Machine-learning estimates, not calculations

At the surrogate HSE06 level, a pair made of an yttrium substitutional on indium and a missing phosphorus atom in InP shows a binding energy (positive if they attract) (Y_In(0) + v_P(+3) → Y_In–v_P(+3)) of 0.04 eV.
According to surrogate HSE06, interstitial Ni next to interstitial vanadium (V, which isn't a vacancy) in diamond cubic Si [Fd-3m] has a binding energy (positive if they attract) (Ni_i(0) + vanadium_i(+2) → Ni_i–vanadium_i(+2)) of 0.19 eV.